Neural-network predictions for real and hypothetical materials (not first-principles results)

| formula | method | remark | conduction offset (film less substrate) [eV] |
|---|---|---|---|
| Pna21 MgSiN2(120) on P4mm PbTiO3(100) | ML-r2SCAN+rVV10 with HSE06 band edges | - | 2.97 |
| Pnma CaZrO3(100) on I4/mmm Ca4As2O(001) | ML-r2SCAN+rVV10 with HSE06 band edges | - | 0.19 |
| cubic Ca3SnO(110)/cubic BaSnO3(110) stack | ML-r2SCAN+rVV10 with HSE06 band edges | - | 1.35 |
| hexagonal AgAlO2(10-10)/tetragonal HfO2(100) stack | ML-r2SCAN+rVV10 with HSE06 band edges | - | -2.75 |
| rhombohedral Sr2NI(0001)/rhombohedral SrCN2(11-20) stack | ML-r2SCAN+rVV10 with HSE06 band edges | - | -2.50 |
| cubic SrF2(110)/monoclinic TiS3(001) stack | ML-r2SCAN+rVV10 with HSE06 band edges | - | 5.22 |
| tetragonal CuBS2(110)/cubic Ar(110) stack | ML-r2SCAN+rVV10 with HSE06 band edges | - | -2.83 |
| tetragonal AgGaS2(110)/SiO2(110) [I-42d] stack | ML-r2SCAN+rVV10 with HSE06 band edges | - | -2.38 |
| P63/mmc YSF(0001) on Pnma YF3(111), fit 2 | ML-r2SCAN+rVV10 with HSE06 band edges | - | -2.69 |
| cubic HfO2(111)/orthorhombic CaBr2(100) stack | ML-r2SCAN+rVV10 with HSE06 band edges | - | -0.92 |
| cubic NaF(100)/orthorhombic Ba3P4(110) stack | ML-r2SCAN+rVV10 with HSE06 band edges | - | 2.24 |
| hexagonal CdS(10-10)/orthorhombic In4Se3(010) stack | ML-r2SCAN+rVV10 with HSE06 band edges | - | 0.12 |
| cubic AlAs(110)/tetragonal PbClF(001) stack | ML-r2SCAN+rVV10 with HSE06 band edges | - | 0.49 |
| cubic BaZrO3(110)/tetragonal InGaP2(112) [zincblende (110)] stack | ML-r2SCAN+rVV10 with HSE06 band edges | - | -0.21 |
| orthorhombic FeP2(010)/orthorhombic Rb2PtS2(001) stack | ML-r2SCAN+rVV10 with HSE06 band edges | - | -1.57 |
| R-3m CuGaO2(01-12) on P-4m2 HgCdTe2(112) [zincblende (110)] | ML-r2SCAN+rVV10 with HSE06 band edges | - | 1.35 |
| tetragonal Ba3SiO5(112)/monoclinic ScTaO4(010) stack | ML-r2SCAN+rVV10 with HSE06 band edges | - | 1.24 |
| F-43m InSb(100) on C2/c Bi2Se3O10(110), fit 2 | ML-r2SCAN+rVV10 with HSE06 band edges | - | -0.97 |
| orthorhombic SrSnO3(010)/rhombohedral BaGeF6(11-20) stack | ML-r2SCAN+rVV10 with HSE06 band edges | - | -1.48 |
| cubic Lu2O3(110)/tetragonal Sr2TiO4(001) stack | ML-r2SCAN+rVV10 with HSE06 band edges | - | 1.81 |
| tetragonal AgAlS2(101)/tetragonal CuInS2(101) stack | ML-r2SCAN+rVV10 with HSE06 band edges | - | 1.24 |
| cubic GaSb(111)A/tetragonal SnO2(100) stack, coincidence cell 2 | ML-r2SCAN+rVV10 with HSE06 band edges | - | 1.14 |
| cubic Rb2Se(111)/tetragonal MgTa2O6(101) stack | ML-r2SCAN+rVV10 with HSE06 band edges | - | 0.80 |
| cubic Mg3NF3(100)/hexagonal MoSe2(0001) stack | ML-r2SCAN+rVV10 with HSE06 band edges | - | 3.39 |
| trigonal Nd2O2Se(0001)/monoclinic Zn3Mo2O9(001) stack | ML-r2SCAN+rVV10 with HSE06 band edges | 4f levels left out | 0.59 |
| orthorhombic GeS(100)/orthorhombic K2SO4(100) stack | ML-r2SCAN+rVV10 with HSE06 band edges | - | -3.88 |
| orthorhombic MgB4(101)/cubic Cu2O(110) stack | ML-r2SCAN+rVV10 with HSE06 band edges | - | 0.29 |
| tetragonal HfO2(001)/tetragonal ZrSiO4(100) stack | ML-r2SCAN+rVV10 with HSE06 band edges | - | -0.02 |
| cubic YN(100)/hexagonal Li3P(10-11) stack, coincidence cell 3 | ML-r2SCAN+rVV10 with HSE06 band edges | - | -0.51 |
| P63mc GaN(11-20) on R-3m Cs2O(0001) | ML-r2SCAN+rVV10 with HSE06 band edges | - | -1.48 |
| orthorhombic Sb2Se3(100)/trigonal GaPO4(10-12) stack | ML-r2SCAN+rVV10 with HSE06 band edges | - | -1.90 |
| cubic CsCl(110)/tetragonal PtS(101) stack | ML-r2SCAN+rVV10 with HSE06 band edges | - | 2.39 |